# Estimates from a network trained on simulations for possibly hypothetical materials (not calculations)

Crystal; Symmetry; Case; Theory; Remark; Result
Sm3NS3; Pnma; Ga on S's site, in the growth that favours it most; ML-r2SCAN with HSE06 band edges; further charges may be stable; formation energy (EF = Eg/2) 1.60 eV
SrLaIn3O7 (strontium lanthanum indium oxide); Cmm2; chlorine interstitial; an ML model of the study of a defect (r2SCAN, against HSE06's band edges); further charges may be stable; ΔEf of the defect at midgap under optimal growth conditions for its formation 2.72 eV
La3ScO6 (lanthanum scandium oxide); Ia-3; hydrogen interstitial, under the most favorable growth conditions for the defect; ML-r2SCAN with HSE06 band edges; further charges may be stable; formation energy (EF = Eg/2) 0.28 eV
CaS (calcium sulfide); Fm-3m; substitutional fluorine on the sulfur site, under the most favorable growth conditions for the defect; ML-r2SCAN with HSE06 band edges; further charges may be stable; formation energy (EF = Eg/2) -0.48 eV